Within ML-r2SCAN+rVV10, hexagonal Ti₂AlC(0001)/cubic BP(110) (remark: this method failed a lab check) is found to have a work of separation of 4.16 J/m².
Within ML-r2SCAN+rVV10, cubic GaP(110)/tetragonal Ta₂Ni(211), coincidence cell 4 (remark: this method failed a lab check) is found to have a work of separation of 3.12 J/m².
Within ML-r2SCAN+rVV10, hexagonal Nd₂O₃(011̄1)/tetragonal BiOF(001) (remark: this method failed a lab check) is found to have a work of separation of 0.93 J/m².
Within ML-r2SCAN+rVV10, tetragonal SrS₂(100)/hexagonal MgTe(101̄0) (remark: this method failed a lab check) is found to have a work of separation of 0.71 J/m².
trigonal SrGeTeO₆(112̄0)/rhombohedral ZnPtF₆(011̄2) was studied in ML-r2SCAN+rVV10 (remark: this method failed a lab check), where its work of separation equals 0.94 J/m².
Within ML-r2SCAN+rVV10, tetragonal TaMoN(001)/cubic YPd₃(100) (remark: this method failed a lab check) is found to have a work of separation of 2.54 J/m².
Within ML-r2SCAN+rVV10, tetragonal SrHCl(001)/tetragonal XeF₂(101) (remark: this method failed a lab check) is found to have a work of separation of 0.23 J/m².
Within ML-r2SCAN+rVV10, rutile IrO₂(101)/tetragonal SnO₂(110) (remark: this method failed a lab check) is found to have a work of separation of 1.74 J/m².